{"formula": "Ca2RuBa", "sg": "P4/mmm", "case": "(103) surface", "xc": "ML-r²SCAN", "work function Φ [eV]": 2.5}
{"formula": "orthorhombic PdPtBe₄", "sg": "F222", "case": "(117) surface", "xc": "ML-r²SCAN", "work function Φ [eV]": 4.9}